Estimates, from a fitted model

For each compound: ML-estimated c lattice parameter [nm]; ML-estimated formation enthalpy [eV/at.]; ML-estimated atomic volume [Å^3]; ML-estimated bulk modulus K [GPa]
Sc0.02Zr0.98As1.59Se0.39 (space group P4/nmm) = 0.886, -1.09, 19.39, 120
hexagonal manganese gallium nitride Mn2GaN (space group P6_3/mmc) = 0.940, -0.41, 11.69, 130
rhombohedral CsSbO3 (space group R-3) = 1.682, -1.84, 18.33, 53
Na2Ca3Sb2O9 (space group R32) = 1.449, -2.46, 13.34, 90
tetragonal Cs2CdSiSe4 (space group I-42m) = 0.997, -1.08, 33.6, 19
tetragonal SmAsS4 (space group I4_1/acd) = 1.249, -1.05, 23.9, 42
hexagonal potassium titanium fluoride K3Ti2F9 (space group P6_3/m) = 0.668, -3.47, 14.96, 34
tetragonal Nb3SeO12 (space group P4/nmm) = 0.808, -2.10, 14.30, 67